Estimates, from a fitted model

# ML-estimated atomic volume [Å³]
CaAl0.96Si0.04: 26
Na4Hg(GeSe3)2: 26
Cs2Al2Sb3: 37
Al2Rh: 14.7
ScSiPt: 16.3
HgH3Cl5I2Br2N: 25
HgC2O2N2: 14.8
La6Zr3Zn14: 22
ZrIn9Sb3H18S14: 19.0
CaPt13 (Fm-3c): 16.1
Pr3Pd6In5: 21
Cu2YPO6: 11.8
Br2CdH4N2O4: 13.8
LiCrSe2O6 (Pnma): 12.7
BaZn2: 27
PdSe6O2: 23